Surrogate-model predictions for known or invented materials

Formula  Space group  System  Method  Remark  Result
La$_{5}$As$_{3}$Au$_{2}$S$_{13}$  Cm  -  ML-r2SCAN meta-GGA  -  static relative permittivity 14.6
melt-quenched amorphous Ta$_{0.81}$B$_{0.19}$O$_{2.31}$  -  -  ML-r2SCAN+rVV10  a learned potential made the glass  density 6.71 g/cm³
Mg8Ir4B  Fd-3m  -  ML-r2SCAN meta-GGA  -  K$_{0}$ 103 GPa
melt-quenched amorphous Si$_{0.56}$Li$_{0.27}$Al$_{0.17}$O$_{1.51}$  -  -  ML-r2SCAN meta-GGA  a learned potential made the glass  static dielectric constant ε$_{0}$ 5.54
CaCoGe2  Cmcm  Ge migration by the interstitial mechanism, path: the easiest  ML-r2SCAN on a learned potential's paths  -  migration energy barrier 0.41 eV
BiLi$_{5}$As  P4$_{2}$/m  pair of Li_Bi and Bi_Li antisite defects, charge: 0  ML-r2SCAN meta-GGA  -  defect formation energy E$_{form}$ of a closely spaced antisite pair 1.79 eV
a-Sb$_{8}$Si$_{26}$Sn$_{5}$W$_{61}$  -  -  ML-r2SCAN+rVV10  a learned potential made the glass  modulus of elasticity in tension 170 GPa
Ba2LaRuO6  R-3  -  ML-HSE06 hybrid DFT  -  predicted energy band gap 2.43 eV
C9H11N3S2  P-1  N vacancy  ML-HSE06 hybrid DFT  further charges may be stable  (1+/0) level relative to the valence band maximum 0.70 eV
Ga$_{2}$SiTe  I-42d  -  ML-HSE06 with spin-orbit coupling where it matters, averaged at 300 K  -  HSE06 mean hole effective mass m$_{h}$* 0.321 m_0
Dy2Sr(SO4)2(SeO3)2  P-1  at 300 K  ML-r2SCAN+U  -  isotopically pure lattice thermal conductivity 1.21 W/m-K
NbC(100) contact to ML MoSe$_{2}$  -  -  ML-r2SCAN+rVV10 with HSE06 band edges  this method failed a lab check  n-type SBH 0.30 eV
Sr2GaCu3  R-3m  (21-31) surface  ML-DFT (PBEsol)  -  work function 2.52 eV
Ti$_{5}$Ge  R32  neutral vacant Ti site ($\mathrm{Va_{Ti}}$), Ti-rich  ML-r2SCAN meta-GGA  -  ΔE$_{f}$ 1.73 eV
Fm-3m SrTe(100)/R-3m BaGeF$_{6}$(11-20) heterointerface  -  -  ML-r2SCAN+rVV10 with HSE06 band edges  -  valence band offset (film relative to the substrate) 6.19 eV
melt-quenched amorphous As$_{35}$Ge$_{36}$Se$_{26}$Sn$_{3}$  -  -  ML-r2SCAN+rVV10  a learned potential made the glass  modulus of elasticity in tension 37.3 GPa
NiAcSi$_{3}$  I4mm  -  ML-DFT (PBEsol)  -  elastic shear modulus 69 GPa
melt-quenched amorphous La$_{22}$S$_{29}$Sb$_{10}$Te$_{39}$  -  -  ML-r2SCAN+rVV10  a learned potential made the glass  modulus of elasticity in tension 29.9 GPa
Cu$_{2}$FeZnGe$_{4}$O$_{12}$  P-1  -  ML-HSE06 hybrid DFT  -  predicted energy band gap 1.70 eV
PdMn$_{2}$SeSb$_{2}$  R3m  -  ML-r2SCAN meta-GGA  -  elastic shear modulus 19.3 GPa
BaZnGe  P63/mmc  -  ML-r2SCAN meta-GGA  -  heat of formation -0.59 eV per atom
CaPb2O3  Pnma  (010) surface  ML-r2SCAN+rVV10  -  ionization potential 4.77 eV
C17H13BrClNO  P-1  -  ML-r2SCAN+rVV10  -  effective mass (holes) 8.8 m_0
R3m NiS(10-11) on Pbam Ca2SnO4(010)  -  -  ML-r2SCAN+rVV10  this method failed a lab check  work of separation (WoS) 1.21 J m-2